At the ML-HSE06 + spin-orbit coupling level, the junction between Al₀.₂₅Ga₀.₇₅As₀.₁₂₅Sb₀.₈₇₅ and In₀.₈₇₅Al₀.₁₂₅As₀.₈₁₂₅Sb₀.₁₈₇₅ on a (001) GaSb substrate (remark: this method failed a lab check) shows an Ec(In₀.₈₇₅Al₀.₁₂₅As₀.₈₁₂₅Sb₀.₁₈₇₅) - Ec(Al₀.₂₅Ga₀.₇₅As₀.₁₂₅Sb₀.₈₇₅) of -0.78 eV.
According to ML-HSE06 + spin-orbit coupling, the junction between AlₓGa₁₋ₓAs (x = 0.5625) and CdₓMg₁₋ₓS (x = 0.125) on a (110) GaAs substrate (remark: this method failed a lab check) has an Ec(Cd₀.₁₂₅Mg₀.₈₇₅S) - Ec(Al₀.₅₆₂₅Ga₀.₄₃₇₅As) of -0.15 eV.
At the ML-HSE06 + spin-orbit coupling level, the junction between CdₓMg₁₋ₓS (x = 0.0625) and Si₁₋ₓSnₓ (x = 0.0625) on a (110) CdSe substrate (remark: this method failed a lab check) shows an Ec(Si₀.₉₃₇₅Sn₀.₀₆₂₅) - Ec(Cd₀.₀₆₂₅Mg₀.₉₃₇₅S) of -0.81 eV.
At the ML-HSE06 + spin-orbit coupling level, the junction between In₀.₂₅Al₀.₇₅As₀.₆₈₇₅P₀.₃₁₂₅ and AlAs on a (110) GaAs substrate (remark: this method failed a lab check) shows an Ec(AlAs) - Ec(In₀.₂₅Al₀.₇₅As₀.₆₈₇₅P₀.₃₁₂₅) of 0.00 eV.
At the ML-HSE06 + spin-orbit coupling level, Al0.625Ga0.375As/In0.25Al0.0625Ga0.6875As on AlP0.5625Sb0.4375(001) (remark: this method failed a lab check) shows an Ec(In₀.₂₅Al₀.₀₆₂₅Ga₀.₆₈₇₅As) - Ec(Al₀.₆₂₅Ga₀.₃₇₅As) of -0.55 eV.
According to ML-HSE06 + spin-orbit coupling, the junction between InₓGa₁₋ₓSb (x = 0.5625) and InSb on a (001) InAs₀.₃₁₂₅Sb₀.₆₈₇₅ substrate (remark: this method failed a lab check) has an Ec(InSb) - Ec(In₀.₅₆₂₅Ga₀.₄₃₇₅Sb) of 0.07 eV.
At the ML-HSE06 + spin-orbit coupling level, the junction between ZnₓCd₁₋ₓSe (x = 0.5625) and HgₓMg₁₋ₓSe (x = 0.375) on a (001) GaSb substrate (remark: this method failed a lab check) shows an Ec(Hg₀.₃₇₅Mg₀.₆₂₅Se) - Ec(Zn₀.₅₆₂₅Cd₀.₄₃₇₅Se) of -0.13 eV.
At the ML-HSE06 + spin-orbit coupling level, the junction between MgS₁₋ₓSeₓ (x = 0.75) and InₓAl₁₋ₓAs (x = 0.75) on a (001) InP substrate (remark: this method failed a lab check) shows an Ec(In₀.₇₅Al₀.₂₅As) - Ec(MgS₀.₂₅Se₀.₇₅) of -0.83 eV.
At the ML-HSE06 + spin-orbit coupling level, the junction between In₀.₁₈₇₅Al₀.₆₂₅Ga₀.₁₈₇₅N and InₓAl₁₋ₓN (x = 0.3125) on a (0001) GaN substrate (remark: this method failed a lab check) shows an Ec(In₀.₃₁₂₅Al₀.₆₈₇₅N) - Ec(In₀.₁₈₇₅Al₀.₆₂₅Ga₀.₁₈₇₅N) of -0.36 eV.
According to ML-HSE06 + spin-orbit coupling, the junction between GaAs₁₋ₓPₓ (x = 0.5625) and ZnSe on a (001) Zn₀.₂₅Cd₀.₇₅Se substrate (remark: this method failed a lab check) has an Ec(ZnSe) - Ec(GaAs₀.₄₃₇₅P₀.₅₆₂₅) of 0.11 eV.
At the ML-HSE06 + spin-orbit coupling level, Zn0.3125Cd0.6875Se/GaAs on InP(001) (remark: this method failed a lab check) shows an Ec(GaAs) - Ec(Zn₀.₃₁₂₅Cd₀.₆₈₇₅Se) of 0.12 eV.
According to ML-HSE06 + spin-orbit coupling, the junction between GaAs₁₋ₓSbₓ (x = 0.5) and Al₀.₁₂₅Ga₀.₈₇₅As₀.₁₈₇₅Sb₀.₈₁₂₅ on a (001) GaSb substrate (remark: this method failed a lab check) has an Ec(Al₀.₁₂₅Ga₀.₈₇₅As₀.₁₈₇₅Sb₀.₈₁₂₅) - Ec(GaAs₀.₅Sb₀.₅) of 0.32 eV.